Source of all values: a machine-learned model estimating the named method's output, not calculations or measurements. Some random noise has been added.

Using ML-r²SCAN, we find that the interface segregation energy for the Mo_i defect at the interface of Cu2As on Si (001) (remark: an idealized interface) is -1.2 eV.
For Ge-site Ca complexed with Ge-site Co in zinc-blende SiGe (ordered mixed crystal), the binding energy Eb (neutral pair from neutral constituents, positive means attraction) at the ML-HSE06 level of theory is about 1.1 eV.
For reference, the ML-HSE06 association energy (neutral defects, positive if bound) for interstitial Nb next to interstitial S in rutile TiO2 (P42/mnm) is 1.9 eV.
Note that the ML-HSE06 complex binding energy for neutral defects (positive means attraction) for Co on Ge's site next to interstitial Mn in diamond-cubic Ge (Fd-3m) is 1.98 eV.
Turning to an interface between HfGe2 and Si (001) containing an extra ruthenium atom between lattice sites (remark: an idealized interface), the ML-r²SCAN segregation energy (best interface site versus semiconductor bulk, negative values favour pile-up) amounts to -1.7 eV.
With ML-HSE06, the capture energy (drop in energy on adding one neutral interstitial to the neutral cluster) for an interstitial vanadium atom held at a vacancy decorated with four Ga on adjacent substitutional sites in Ge (germanium) is about 2.7 eV.
Note that the ML-r²SCAN work of adhesion (energy per area to part the interface into relaxed surfaces, leaving the impurity where the energy is lower) for a film of Ta (110) on Ti-ended 211 MAX-type Ti2AlN (0001) with 0.40 ML of aluminum at the interface (remark: not checked against measurements) is 3.0 J m-2.
For interstitial Li next to interstitial Ta in diamond-cubic Ge (Fd-3m), the binding energy of the complex (> 0 is attractive) for neutral defects at the ML-HSE06 level of theory is 0.82 eV.
[ML-HSE06] The binding energy E_b (isolated defects minus complex) for neutral pair from neutral constituents for a vacancy of In next to interstitial Fe in CuAu-I ordered InGaAs2 (P-4m2, an ordered alloy) is about 3.2 eV.
System: a film of Rh (111) on SiO2 (101) (α-cristobalite type) with oxygen at a dose of 1.3e15 cm^-2 at the interface (remark: this method failed a lab check: a work of adhesion's change between two substrates); functional: ML-r2SCAN+rVV10; work of separation after relaxation: 0.2 J m-2.
The ML-r²SCAN data give the solute segregation energy (energy with the dopant at its preferred interface site less that with it in the semiconductor) for substitutional bismuth where NiGe meets Si (001) (remark: an idealized interface) as -0.8 eV.
In the ML-r²SCAN description of an extra ruthenium atom between lattice sites located at the Si (110)/RhSi boundary (remark: an idealized interface), the segregation energy per dopant atom is -2.4 eV.
For reference, the ML-r²SCAN dopant segregation energy (positive if the dopant prefers the semiconductor interior to every interface site) for PtSi on SiGe (110) with an extra platinum atom between lattice sites at the interface (remark: an idealized interface) is -2.1 eV.
